Machine-learning estimates, not calculations

At the surrogate r2SCAN+rVV10 level, tantalum nitride (100) (Fm3̄m) on niobium nitride (101̄0) (P6̄m2) shows a work of separation of 2.73 J/m². At the surrogate r2SCAN+rVV10 level, P42/n Hf3Ge(110) on P63/mmc Mg(10-10) shows a work of separation of 2.44 J/m². At the surrogate r2SCAN+rVV10 level, P6/mmm TiB2(0001) on R-3 CaPtF6(01-12) (remark: this method failed a lab check: work of separation) shows a work of separation of 6.44 J/m². At the surrogate r2SCAN+rVV10 level, LaNi₂(100) (Fd3̄m) on strontium carbonate (101) (Pnma) (remark: this method failed a lab check: work of separation) shows a work of separation of 1.15 J/m². At the surrogate r2SCAN+rVV10 level, Pm-3m LaPb3(110) on Pnma LaLuO3(100) (remark: this method failed a lab check: work of separation) shows a work of separation of 1.11 J/m². At the surrogate r2SCAN+rVV10 level, Cmcm YGe(001) on Fm-3m LaSe(100) shows a work of separation of 1.08 J/m². At the surrogate r2SCAN+rVV10 level, iron platinum (100) (P4/mmm) on terbium oxytelluride (102) (I4/mmm) (remark: this method failed a lab check: work of separation) shows a work of separation of 1.96 J/m². At the surrogate r2SCAN+rVV10 level, titanium(101̄1) (P6₃/mmc) on NbIr(110) (P4/mmm) shows a work of separation of 5.43 J/m². At the surrogate r2SCAN+rVV10 level, P63/mmc Ru(0001) on P4/nmm BiOI(001) (remark: this method failed a lab check: work of separation) shows a work of separation of 0.76 J/m². At the surrogate r2SCAN+rVV10 level, AgScO₂(011̄2) (R3̄m) on Na₃OCl(100) (Pm3̄m) shows a work of separation of 1.01 J/m². At the surrogate r2SCAN+rVV10 level, Nb₃Au(100) (Pm3̄n) on gallium(001) (Cmce) shows a work of separation of 3.52 J/m². According to surrogate r2SCAN+rVV10, tungsten carbide (101̄0) (P6̄m2) on TiW(100) (Fd3̄m) [bcc (100)] has a work of separation of 5.33 J/m². According to surrogate r2SCAN+rVV10, K(110) on BeAl2O4(100) (olivine structure) (remark: this method failed a lab check: a work of adhesion's change between two substrates) has a work of separation of 1.03 J/m². According to surrogate r2SCAN+rVV10, Bi₂Te₂Se(0001) (R3̄m) on CaCd₂As₂(0001) (P3̄m1) has a work of separation of 0.5 J/m². At the surrogate r2SCAN+rVV10 level, silver(111) (Fm3̄m) on rhodium(100) (Fm3̄m) shows a work of separation of 3.29 J/m². According to surrogate r2SCAN+rVV10, LaPd₃(100) (Pm3̄m) on barium magnesium niobate (101̄2) (P3̄m1) (remark: this method failed a lab check: work of separation) has a work of separation of 1.32 J/m². At the surrogate r2SCAN+rVV10 level, P-3m1 BaMg2Sb2(10-11) on Fm-3m CaO(100) shows a work of separation of 0.55 J/m². According to surrogate r2SCAN+rVV10, ZrRu(110) (Pm3̄m) on dysprosium(0001) (P6₃/mmc) has a work of separation of 3.21 J/m². At the surrogate r2SCAN+rVV10 level, Pnma Ni3B(010) on P63/mmc Hf2S(0001) shows a work of separation of 5.21 J/m². At the surrogate r2SCAN+rVV10 level, rhodium silicide (100) (P2₁3) on YZn(100) (Pm3̄m) shows a work of separation of 3.2 J/m². At the surrogate r2SCAN+rVV10 level, TiRu(110) (Pm3̄m) on RuAl₂(111) (Fddd) (remark: this method failed a lab check: work of separation) shows a work of separation of 3.5 J/m². According to surrogate r2SCAN+rVV10, P63/mmc Co(10-11) on Cmc21 BaMgF4(010) (remark: this method failed a lab check: work of separation) has a work of separation of 0.46 J/m². According to surrogate r2SCAN+rVV10, CuZn(110) on TiAl-ended Ti3AlC(001) (antiperovskite structure) (remark: this method has passed no lab check, and failed one on pairs that react) has a work of separation of 2.72 J/m². At the surrogate r2SCAN+rVV10 level, molybdenum dioxide (001) (P4₂/mnm) on niobium diselenide (0001) (P6₃/mmc) shows a work of separation of 1.08 J/m². At the surrogate r2SCAN+rVV10 level, Sr₂Nb₅O₉(001) (P4/mmm) on cesium germanium iodide (112̄0) (R3m) (remark: this method failed a lab check: work of separation) shows a work of separation of 0.67 J/m². At the surrogate r2SCAN+rVV10 level, osmium(101̄1) (P6₃/mmc) on gallium arsenide (110) (F4̄3m) (remark: this method failed a lab check: work of separation) shows a work of separation of 3.17 J/m². According to surrogate r2SCAN+rVV10, LaPt₂(110) (Fd3̄m) on niobium gallium carbide (0001) (P6₃/mmc) has a work of separation of 4.1 J/m². According to surrogate r2SCAN+rVV10, tantalum(110) deposited on magnesium fluoride (101) (remark: this method failed a lab check: a work of adhesion's change between two substrates) has a work of separation of 0.94 J/m². According to surrogate r2SCAN+rVV10, I-42m Cu2ZnGeS4(001) on Pnna GeAsSe(001) has a work of separation of 0.5 J/m². According to surrogate r2SCAN+rVV10, Fd-3m ScNi2(100) on Pbam Pb3O4(100) (remark: this method failed a lab check: work of separation) has a work of separation of 3.85 J/m². According to surrogate r2SCAN+rVV10, pentaniobium trisilicide (110) (I4/mcm) on germanium selenide (100) (Pnma) (remark: this method failed a lab check: work of separation) has a work of separation of 2.57 J/m². According to surrogate r2SCAN+rVV10, TiGa₃(101) (I4/mmm) on niobium ditelluride (201̄) (C2/m) has a work of separation of 1.14 J/m².